Machine-learning estimates, not calculations

| Formula | Space group | Case | Functional | Remark | Result |
|---|---|---|---|---|---|
| HfO2 | Pca21 | Si interstitial carrying total charge +2, polar orthorhombic | ML-r2SCAN | - | migration energy 1.62 eV |
| ZrO2 | P42/nmc | Au migration by the interstitial mechanism, tetragonal, charge -1 | ML-predicted HSE06 | - | energy barrier for diffusion (excluding formation) 1.3 eV |
| α-Al2O3 | R-3c | single O vacancy paired with Sn substituting for Al at nearest-neighbour distance | estimated HSE06 | - | neutral binding energy 2.37 eV |
| Si3N4 | - | +1 state of Sb(i), β-phase | estimated HSE06 | - | migration energy 0.1 eV |
| zinc-blende BN | - | indium in place of one boron atom beside a C_B substitution | ML-predicted HSE06 | - | binding energy with pair and constituents neutral 0.48 eV |
| anatase (TiO2) | - | single Ni interstitial and a vacancy left by a missing O atom side by side | ML-HSE06 | - | association energy for v_O(+2) + Ni_i(+2) → v_O–Ni_i(+4) -0.22 eV |
| β-Ga2O3 | - | nearest-neighbor pair of an extra, interstitial oxygen atom and beryllium in place of one gallium atom | ML-estimated HSE06 | - | binding energy (positive if they attract) (Fermi level at the conduction band's bottom) -0.6 eV |
| 4H-SiC | - | Mg_Si substitutional defect and a single Se atom replacing Si on neighbouring sites | estimated HSE06 | shallow levels aren't counted | transition level above valence band (-1/-2) 2.95 eV |
| α-quartz SiO2 | - | first-neighbour pair formed by interstitial Li and the F interstitial | estimated HSE06 | shallow levels aren't counted | ε(+1/0) above the valence band maximum 0.77 eV |
| cubic Sc2O3 | - | vanadium interstitial complexed with Mg on the Sc site | estimated DFT-HSE06 | shallow levels aren't counted | (0/+1) charge transition level above the VBM 3.87 eV |
| wurtzite AlN | P63mc | complex of a Hf_Al substitution and interstitial Mn | estimated HSE06 | - | neutral complex dissociation energy 1.05 eV |
| zinc-blende SiGe | - | interstitial Co next to interstitial Na, an ordered alloy | estimated HSE06 | shallow levels aren't counted | ε(+1/0) measured down from the conduction band edge 0.09 eV |
| diamond | - | interstitial cobalt beside selenium replacing a carbon atom | ML-predicted HSE06 | - | complex binding energy, Se_C(+2) + Co_i(+1) → Se_C–Co_i(+3) -2.51 eV |
| diamond cubic Si | Fd-3m | Li interstitial adjacent to substitutional Pd on the Si site | ML-estimated HSE06 | - | pair binding energy at total charge 0 0.68 eV |
| La2O3 | P-3m1 | Cl migration by the vacancy mechanism, hexagonal, on O's site, paired with a vacancy of O, charge +3 | ML-estimated r2SCAN | - | migration energy 1.36 eV |
| Ge (germanium) | - | complex formed by vanadium on a lattice site and a Ge vacancy | ML-estimated HSE06 hybrid DFT | - | binding energy (positive if they attract) (vanadium_Ge(+1) + v_Ge(-2) → vanadium_Ge–v_Ge(-1)) 1.54 eV |
| wurtzite GaN | P63mc | nitrogen interstitial beside chlorine replacing a nitrogen atom | estimated HSE06 | - | binding energy (positive if they attract) (Cl_N(+2) + N_i(+1) → Cl_N–N_i(+3)) -2.45 eV |
| bixbyite Y2O3 | - | Al on Y's site next to S on O's site | surrogate HSE06 | shallow levels aren't counted | thermodynamic charge transition level (0/-1) from the valence band 5.47 eV |
| sinoite (Si2N2O) | - | P on Si's site next to interstitial Be | ML-estimated HSE06 | - | fixed-charge binding energy (q = +1) 1.94 eV |
| quartz-type GeO2 | - | Br on O's site next to Ta on Ge's site | ML-predicted HSE06 | shallow levels aren't counted | +1/0 level relative to the VBM 4.74 eV |
| zinc-blende GaAs | - | Li_i defect adjacent to one F atom in place of a host As atom | ML-HSE06 | - | pair binding energy for a Fermi level at the valence band's top -0.39 eV |
| zinc-blende AlAs | - | Sr substituting for Al directly beside Ag at a site normally held by Al | surrogate HSE06 | - | reaction energy gain for Ag_Al(0) + Sr_Al(0) → Ag_Al–Sr_Al(0) 0.42 eV |
| HfZrO4 | Pc | B substituting for Zr paired with a single Al atom replacing Hf at nearest-neighbour distance, an ordered alloy | ML-estimated HSE06 | - | binding energy (attraction positive) for Al_Hf(-1) + B_Zr(-1) → Al_Hf–B_Zr(-2) 0.32 eV |
| bulk 2H-WS2 | - | B on W's site next to Cl on S's site | ML-estimated HSE06 | shallow levels aren't counted | energy of the 0/-1 transition above the valence band top 0.09 eV |